Estimates only: a machine-learned model predicted what each named method would give, and no value below is a calculation or measurement. Some random noise has been added.

Entry for the In(101)/paratellurite-type TeO2(101) boundary decorated with S impurities at 8.1e14 cm⁻² (remark: not checked against measurements): ML-predicted r2SCAN relaxed separation work = 0.28 J/m2.
With ML-predicted r2SCAN, the relaxed film-substrate work of separation for Rh(111) in contact with α-cristobalite-type SiO2(111) across an interface containing Mn at 3/4 monolayer coverage (remark: not checked against measurements) is 1.0 J/m2.
Entry for an extra Sc atom between lattice sites and an interstitial W atom side by side in SiC (F-43m): ML-predicted HSE06 complex binding energy (sum of the two neutral formation energies minus that of the neutral pair) = 3.4 eV.
The predicted relaxed interfacial work of separation for the Pd(111)/rock salt-type TiN(001) stack with 0.47 ML of S between the layers (remark: this method has passed no lab check, and failed one on pairs that react), using ML-predicted r2SCAN+rVV10, is 1.2 J/m².
For the defect-pair binding energy of substitutional C on the Se site paired with interstitial W at nearest-neighbour distance in zinc-blende ZnSe (remark: all defects neutral), ML-predicted HSE06 yields 3.9 eV.
In the case of bulk 2H-MoS2 with the Bi-on-S substitution sitting right next to the B interstitial, the defect-pair binding energy (all species neutral, positive for attraction) from ML-predicted HSE06 is about 1.4 eV.
ML-predicted HSE06 predicts the pair binding strength (energy by which the neutral pair lies below its separate neutral constituents) for the nearest-neighbour configuration of Sr occupying one C site and a single Fe interstitial in C to be 7.3 eV.
Evaluating the defect-pair binding energy for a defect pair in SrTiO3 (I4/mcm) with the Cd_Sr substitutional defect next to the H_i defect (remark: all defects neutral) with ML-predicted HSE06 gives 1.36 eV.
For a system consisting of substitutional As on the O site directly beside Ge on the Cu sublattice in Cu2O, the ML-predicted HSE06 pair stabilization energy (energy saved by combining two neutral defects into a neutral complex) is 1.1 eV.
If ML-predicted r2SCAN is used for substitutional Se on the Ge site at the Ge(001) face beneath a layer of TiN (remark: an idealized interface), the resulting best-site segregation energy (interface minus semiconductor interior) is -3.7 eV.
With exchange and correlation described by ML-predicted r2SCAN+rVV10, the relaxed adhesion energy (work per area to split the interface, minimized over which surface keeps the impurity) for the Sb(0001)/B-ended aluminium diboride-type ZrB2(0001) junction incorporating Mg impurities at 6.7e14 cm⁻² (remark: this method has passed no lab check, and failed one on pairs that react) is 1.5 J/m2.
